a-La0.76Y0.14Hf0.1O1.127N0.282 / ML-r2SCAN with HSE06's shift (remark: a learned potential made the glass; this method failed a lab check) / predicted Eg (Tauc): 3.2 eV
a-(Lu2O3)0.54(La2O3)0.36(Al2O3)0.1 / ML-r2SCAN with HSE06's shift (remark: a learned potential made the glass; this method failed a lab check) / predicted Eg (Tauc): 5.2 eV
a-Si0.88Ca0.12O0.752N0.752 / ML-r2SCAN with HSE06's shift (remark: a learned potential made the glass; this method failed a lab check) / predicted Eg (Tauc): 5.1 eV
amorphous Ta53Bi29Ti18 oxide / ML-r2SCAN with HSE06's shift (remark: a learned potential made the glass; this method failed a lab check) / predicted Eg (Tauc): 4.1 eV
a-(Ta2O5)0.343(TiO2)0.507(Y2O3)0.149 / ML-r2SCAN with HSE06's shift (remark: a learned potential made the glass; this method failed a lab check) / predicted Eg (Tauc): 4.4 eV
a-(HfO2)0.71(Ta2O5)0.2(La2O3)0.09 / ML-r2SCAN with HSE06's shift (remark: a learned potential made the glass; this method failed a lab check) / predicted Eg (Tauc): 5.0 eV
a-(SiO2)0.547(La2O3)0.242(PbO)0.211 / ML-r2SCAN with HSE06's shift (remark: a learned potential made the glass; this method failed a lab check) / predicted Eg (Tauc): 4.4 eV
amorphous Mo74Ge23Hf3 oxide / ML-r2SCAN with HSE06's shift (remark: a learned potential made the glass; this method failed a lab check) / predicted Eg (Tauc): 4.0 eV
amorphous Zn46Si29B25 oxide / ML-r2SCAN with HSE06's shift (remark: a learned potential made the glass; this method failed a lab check) / predicted Eg (Tauc): 4.3 eV
a-(B2O3)0.55(P2O5)0.45 / ML-r2SCAN with HSE06's shift (remark: a learned potential made the glass; this method failed a lab check) / predicted Eg (Tauc): 7.6 eV
a-La26Se74 / ML-r2SCAN with HSE06's shift (remark: a learned potential made the glass; this method failed a lab check) / predicted Eg (Tauc): 1.9 eV
a-(Sc2O3)0.439(SiO2)0.561 / ML-r2SCAN with HSE06's shift (remark: a learned potential made the glass; this method failed a lab check) / predicted Eg (Tauc): 5.8 eV
amorphous Au81Sb14Te5 oxide / ML-r2SCAN with HSE06's shift (remark: a learned potential made the glass; this method failed a lab check) / predicted Eg (Tauc): 3.0 eV
amorphous Nb73Fe27 oxide / ML-r2SCAN with HSE06's shift (remark: a learned potential made the glass; this method failed a lab check) / predicted Eg (Tauc): 4.0 eV
a-(SiO2)0.726(Ta2O5)0.274 / ML-r2SCAN with HSE06's shift (remark: a learned potential made the glass; this method failed a lab check) / predicted Eg (Tauc): 5.2 eV
a-B0.64Ga0.36O0.488N0.674 / ML-r2SCAN with HSE06's shift (remark: a learned potential made the glass; this method failed a lab check) / predicted Eg (Tauc): 4.1 eV
a-(SiO2)0.775(TiO2)0.178(Al2O3)0.047 / ML-r2SCAN with HSE06's shift (remark: a learned potential made the glass; this method failed a lab check) / predicted Eg (Tauc): 4.8 eV
Ga69Ag31 metallic glass / ML-r2SCAN with HSE06's shift (remark: a learned potential made the glass; this method failed a lab check) / predicted Eg (Tauc): 1.4 eV
amorphous Pb81Al19 oxide / ML-r2SCAN with HSE06's shift (remark: a learned potential made the glass; this method failed a lab check) / predicted Eg (Tauc): 2.8 eV
a-(Al2O3)0.537(P2O5)0.116(SrO)0.182(ZrO2)0.165 / ML-r2SCAN with HSE06's shift (remark: a learned potential made the glass; this method failed a lab check) / predicted Eg (Tauc): 5.8 eV
a-Ta0.39Si0.36Y0.25O1.213N0.571 / ML-r2SCAN with HSE06's shift (remark: a learned potential made the glass; this method failed a lab check) / predicted Eg (Tauc): 3.8 eV
a-Si0.64Mg0.36O0.82N0.547 / ML-r2SCAN with HSE06's shift (remark: a learned potential made the glass; this method failed a lab check) / predicted Eg (Tauc): 5.1 eV
amorphous Si62Mg38 oxynitride with 13% N / ML-r2SCAN with HSE06's shift (remark: a learned potential made the glass; this method failed a lab check) / predicted Eg (Tauc): 5.7 eV
amorphous As62Bi38 oxynitride with 39% N / ML-r2SCAN with HSE06's shift (remark: a learned potential made the glass; this method failed a lab check) / predicted Eg (Tauc): 2.9 eV